Estimates, from a fitted model

# ML-estimated fundamental band gap [electron-volts]; ML-estimated formation enthalpy [eV/atom]; ML-estimated Young modulus [GPa]; ML-estimated volume per atom [Å³]; ML-estimated thermal conductivity [W/mK]
InCuSe<sub>1.25</sub>S<sub>0.75</sub> 1.1, -0.55, 63, 23.0, 3.62
Zn0.96Mn0.04S 3.6, -1.04, 84, 19.87, 10.4
RbRh<sub>5</sub>PbO<sub>9</sub> 1.3, -1.09, 132, 12.40, 3.82
Al0.71Cd0.29Sb0.45Te0.55 1.8, -0.41, 54, 30.1, 2.50
CoNiF<sub>4</sub> 5.3, -2.32, 104, 11.38, 4.64
YbGdO<sub>3</sub> 4.3, -3.77, 185, 13.88, 3.67
Sm<sub>2.97</sub>Au<sub>0.03</sub>BS<sub>3</sub>O<sub>3</sub> 2.4, -2.86, 109, 17.28, 2.02
Na<sub>2</sub>P<sub>2</sub>PdSe<sub>6</sub> 1.8, -0.57, 22.3, 25.5, 1.11
Mg0.77Mn0.23SiN2 4.4, -1.32, 251, 11.06, 10.1
Cs0.8K0.2Ag3Se2 0.9, -0.51, 31.1, 25.8, 0.260
Na<sub>2</sub>AgSi<sub>3</sub> 1.2, -0.09, 47.7, 22.5, 1.73
Hf<sub>0.25</sub>C<sub>0.75</sub>O<sub>2</sub> 5.9, -1.98, 48.0, 14.26, 4.54
TcBi3S8 0.65, -0.36, 56, 23.0, 1.29
Ba<sub>0.01</sub>Cd<sub>0.99</sub>S 2.5, -0.79, 46.6, 25.1, 10.0
TlBi<sub>5</sub>Se<sub>8</sub> (C2/m) 0.40, -0.33, 48.4, 28.7, 0.73
CsPbI<sub>0.5</sub>F<sub>2.5</sub> 3.5, -2.35, 25.6, 26.1, 0.495
Rb2Cu2Ag3SbO7 1.5, -1.03, 57, 16.15, 1.31
Sr<sub>3</sub>Fe<sub>0.54</sub>Bi<sub>0.52</sub>N<sub>0.97</sub>O<sub>0.05</sub> 0.57, -0.75, 64, 27.9, 0.87
Sr3Ba2Si2N5.95S0.05 2.5, -1.18, 85, 17.63, 1.65
P0.95Si0.05 1.4, -0.05, 47.9, 21.5, 6.8
Cs2Bi2Te5 (C2/c) 0.57, -0.58, 24.3, 41.7, 0.483
Y2Cr4TeMo2O16 1.8, -2.44, 145, 12.43, 2.02
CrH<sub>8</sub>S<sub>4</sub>N<sub>2</sub> (Pnma) 2.0, -0.36, 23.1, 12.67, 1.81
ZnLa<sub>2</sub>Ga<sub>10</sub>O<sub>19</sub> (C2) 4.6, -2.48, 140, 12.17, 3.05